Estimates for ideal, clean interfaces

formula; theory; remark; work of separation [J/m²]
Im-3m Na(100) on Pnma Sb2Se3(101); surrogate r2SCAN+rVV10; this method failed a lab check: work of separation; 0.9
I4/mcm Ni2B(211) on Pm-3m YbIn(110); surrogate r2SCAN+rVV10; -; 3.1
NaCl(100) (Fm-3m) deposited on AlInN2(110) (Pmc21) [wurtzite (10-10)]; surrogate r2SCAN+rVV10; -; 0.6
Co2Si(100) (Pnma) deposited on YbHg(110) (Pm-3m); surrogate r2SCAN+rVV10; -; 3.1
Sr(111) on LiNbO3(11−20) (lithium niobate structure); surrogate r2SCAN+rVV10; this method failed a lab check: a work of adhesion's change between two substrates; 1.5
YIr2(111) (Fd-3m) deposited on W(110) (Im-3m); surrogate r2SCAN+rVV10; -; 4.4
P4/mmm K2PdCl4(001) on Fmmm Cs2P3(001); surrogate r2SCAN+rVV10; -; 0.7
I4/mmm TiAl3(101) on R-3c Ga2O3(01-12); surrogate r2SCAN+rVV10; this method failed a lab check: work of separation; 2.8